Surrogate-model predictions

{"compound": "monoclinic HfO2", "space_group": "P21/c", "system": "C_i-Li_i pair", "method": "ML-predicted HSE06", "remark": "shallow levels aren't counted", "transition level above valence band (+2/+1) [eV]": 2.74}
{"compound": "α-Al2O3", "space_group": "R-3c", "system": "W-on-Al substitution immediately neighbouring a single Ge atom replacing Al", "method": "estimated HSE06", "remark": "shallow levels aren't counted", "+2/+1 ionization level above the VBM [eV]": 4.79}